ML estimates for possibly hypothetical materials (not first-principles results).

[ML-r2SCAN+D3] amorphous Sb11Te27As6Se56 (remark: a learned potential made the glass): formation energy E_f = 0.0 eV/atom
[ML-DFT-r2SCAN] Os in Au at 500 K: intergranular segregation free energy = -0.1 eV